Estimates, from a fitted model

Columns: ML-estimated band gap [electron volts]; ML-estimated volume modulus [GPa]; ML-estimated enthalpy of formation [eV/atom]; ML-estimated fusion temperature [K]; ML-estimated Young's modulus [gigapascals]
CsGa5O8 (cesium gallium oxide): 4.5 101 -2.25 1800 130
RbTb2AsP2S9: 2.7 30.0 -1.18 1104 42
Ti0.8Se0.2CoSb: 0.49 128 -0.61 1522 180
CaH2SeO5: 5.1 54 -1.63 916 67
Fe0.8Al0.2F3 (iron aluminum fluoride): 4.0 35.2 -2.80 944 80
ZnIn0.75Ga1.25Se4: 2.2 42.8 -0.77 1324 60
Si3N3.3Pr0.7: 3.5 152 -1.32 2004 240
LaCd3Sb3 (lanthanum cadmium antimonide) (P6_3/mmc): 0.14 44.8 -0.46 1072 56